Machine-learning estimates for known or invented materials (not simulated directly).

With ML-DFT (r2SCAN), we obtain for PbAl$_{2}$(SeO$_{3}$)$_{2}$Br$_{2}$ (Cmcm, #63) a predicted band gap volume deformation potential of 0.12 eV.

With ML-DFT (r2SCAN), we obtain for Y$_{4}$N$_{2}$O$_{3}$ (Pnnm, #58) a predicted band gap volume deformation potential of 1.43 eV.

With ML-DFT (r2SCAN), we obtain for InSeO4F (C2/m) a predicted band gap volume deformation potential of -4.21 eV.

Calculations on Lu$_{2}$CuAuO$_{4}$ (P$\bar{6}$m2, #187) with ML-DFT (r2SCAN) yield a predicted band gap volume deformation potential of -0.72 eV.

With ML-r²SCAN+U, we obtain for CaMn2(P2O7)2 (P1) a predicted band gap volume deformation potential of -1.23 eV.

With ML-r²SCAN+rVV10, we obtain for C$_{4}$H$_{16}$In$_{2}$N$_{2}$ (P$\bar{1}$, #2) a predicted band gap volume deformation potential of -0.06 eV.

Calculations on Li$_{2}$In$_{2}$Te$_{3}$S (C2, #5) with ML-r²SCAN+rVV10 yield a predicted band gap volume deformation potential of -1.54 eV.

With ML-DFT (r2SCAN), we obtain for Ca$_{2}$MgRhO$_{6}$ (P2$_{1}$/c, #14) a predicted band gap volume deformation potential of 0.45 eV.

Calculations on Ru$_{2}$OS$_{3}$ (P2$_{1}$, #4) with ML-DFT (r2SCAN) yield a predicted band gap volume deformation potential of 0.47 eV.

Calculations on Rb5Pr4Ge4O16F (I-4) with ML-DFT (r2SCAN) (remark: 4f levels left out) yield a predicted band gap volume deformation potential of -5.46 eV.

Calculations on SrHfSi7Ge4Se7O18 (No. 14) with ML-DFT (r2SCAN) yield a predicted band gap volume deformation potential of -0.86 eV.

With ML-DFT (r2SCAN), we obtain for Tm(HSeO$_{2}$)$_{3}$ (R3m, #160) (remark: 4f levels left out) a predicted band gap volume deformation potential of 1.91 eV.

Calculations on Hg$_{2}$BeTe$_{3}$ (Cc, #9) with ML-r²SCAN+rVV10 yield a predicted band gap volume deformation potential of -3.64 eV.

Calculations on SnGe$_{3}$Mo$_{2}$O$_{13}$ (C2/c, #15) with ML-r²SCAN+U yield a predicted band gap volume deformation potential of 1.27 eV.

Calculations on Mg$_{4}$ZrTiSn$_{5}$O$_{18}$ (P2$_{1}$/m, #11) with ML-DFT (r2SCAN) yield a predicted band gap volume deformation potential of -5.46 eV.

Calculations on CaTaSbO$_{6}$ (Pna2$_{1}$, #33) with ML-r²SCAN+U yield a predicted band gap volume deformation potential of -5.26 eV.

Calculations on CsLuZnS3 (Cmcm) with ML-r²SCAN+rVV10 yield a predicted band gap volume deformation potential of 1.66 eV.

Calculations on In$_{2}$O$_{2}$(AsO$_{4}$) (F222, #22) with ML-r²SCAN+U yield a predicted band gap volume deformation potential of -2.33 eV.

Calculations on SrVF$_{7}$ (P2$_{1}$/m, #11) with ML-DFT (r2SCAN) yield a predicted band gap volume deformation potential of 0.62 eV.

Calculations on CaHfGe$_{2}$O$_{7}$ (P2$_{1}$/c, #14) with ML-DFT (r2SCAN) yield a predicted band gap volume deformation potential of -3.58 eV.

With ML-DFT (r2SCAN), we obtain for calcium dodecahydro-closo-dodecaborate (P31c, #159) a predicted band gap volume deformation potential of -1.31 eV.

With ML-r²SCAN+rVV10, we obtain for strontium phosphide (Ia$\bar{3}$, #206) a predicted band gap volume deformation potential of -1.09 eV.

With ML-DFT (r2SCAN), we obtain for AgInF$_{4}$ (C2/c, #15) a predicted band gap volume deformation potential of 2.38 eV.

With ML-r²SCAN+rVV10, we obtain for In2TeSe2 (Cc) a predicted band gap volume deformation potential of -0.21 eV.

Calculations on Ac$_{6}$Ga$_{2}$Te$_{9}$Se$_{3}$ (Cmc2$_{1}$, #36) with ML-r²SCAN+rVV10 yield a predicted band gap volume deformation potential of 1.99 eV.

Calculations on CaLaF$_{5}$ (C2/c, #15) with ML-DFT (r2SCAN) yield a predicted band gap volume deformation potential of -3.68 eV.

Calculations on Ba$_{4}$OF$_{6}$ (P2$_{1}$2$_{1}$2$_{1}$, #19) with ML-DFT (r2SCAN) yield a predicted band gap volume deformation potential of -3.02 eV.

Calculations on CoAl$_{2}$S$_{4}$ (I$\bar{4}$, #82) with ML-DFT (r2SCAN) yield a predicted band gap volume deformation potential of 1.58 eV.

Calculations on MgSbS2Br (C2/m) with ML-DFT (r2SCAN) yield a predicted band gap volume deformation potential of -0.02 eV.

Calculations on CaZrNi$_{2}$S$_{12}$ (Pm, #6) with ML-r²SCAN+rVV10 yield a predicted band gap volume deformation potential of 1.90 eV.

With ML-r²SCAN+U, we obtain for BaNi2F6 (P-31m) a predicted band gap volume deformation potential of -0.42 eV.

Calculations on Mg$_{4}$Zr$_{3}$TiO$_{12}$ (Amm2, #38) with ML-DFT (r2SCAN) yield a predicted band gap volume deformation potential of -1.47 eV.